Estimated by a model fitted to DFT

Ba2PCl(0001) (R-3m) covered by ZrGe(001) (Pnma)
functional: ML-predicted r2SCAN+rVV10
remark: this method failed a lab check: work of separation
work of separation W_sep: 0.65 J/m²

CdS(110) (F-43m) covered by TaS2(0001) (P63/mmc)
functional: ML-predicted r2SCAN+rVV10
remark: this method failed a lab check: work of separation
work of separation W_sep: 0.32 J/m²

KCl(110) (Fm-3m) covered by CoAl(100) (Pm-3m)
functional: ML-predicted r2SCAN+rVV10
remark: this method failed a lab check: work of separation
work of separation W_sep: 0.77 J/m²

Fm-3m HoS(100) on Im-3m Na(100)
functional: ML-predicted r2SCAN+rVV10
work of separation W_sep: 0.54 J/m²

Fm-3m Cs2TeBr6(111) on P41212 TeO2(110)
functional: ML-predicted r2SCAN+rVV10
work of separation W_sep: 0.2 J/m²

Pm-3m LiTl(100) on Fm-3m NdTe(100)
functional: ML-predicted r2SCAN+rVV10
work of separation W_sep: 0.89 J/m²

R-3m RbYS2(10-14) on Pnnm CaCl2(110)
functional: ML-predicted r2SCAN+rVV10
work of separation W_sep: 0.59 J/m²

CoGa3(100) (P42/mnm) covered by PdCu3(111) (Pm-3m)
functional: ML-predicted r2SCAN+rVV10
work of separation W_sep: 2.8 J/m²

SrMg(110) (Pm-3m) covered by Cr(110) (Im-3m)
functional: ML-predicted r2SCAN+rVV10
work of separation W_sep: 2.15 J/m²

Ta(100) (Im-3m) covered by Mo3Ge(111) (Pm-3n)
functional: ML-predicted r2SCAN+rVV10
work of separation W_sep: 4.81 J/m²

Sr2Ta2O7(010) (Cmcm) covered by Ge2ON2(100) (Cmc21)
functional: ML-predicted r2SCAN+rVV10
work of separation W_sep: 0.86 J/m²

Tb(10-11) (P63/mmc) covered by Er(10-10) (P63/mmc)
functional: ML-predicted r2SCAN+rVV10
work of separation W_sep: 2 J/m²

BiTi8O7(010) (Cmmm) covered by TiC(100) (Fm-3m)
functional: ML-predicted r2SCAN+rVV10
work of separation W_sep: 2.56 J/m²

La(111) bonded to Ti-terminated Ti2AlN(0001) (211 MAX type)
functional: ML-predicted r2SCAN+rVV10
remark: this method has passed no lab check, and failed one on pairs that react
work of separation W_sep: 2.9 J/m²

Pm-3m NbRh3(110) on Pnma HfSi(110)
functional: ML-predicted r2SCAN+rVV10
work of separation W_sep: 4.94 J/m²

Fm-3m PbS(100) on P-3m1 Pr2O2S(0001)
functional: ML-predicted r2SCAN+rVV10
work of separation W_sep: 0.52 J/m²